{"formula": "(110)-oriented Co2ZrAl surface", "sg": "No. 225", "xc": "ML-RPBE", "ΔE_N (RPBE) [eV]": -1.5}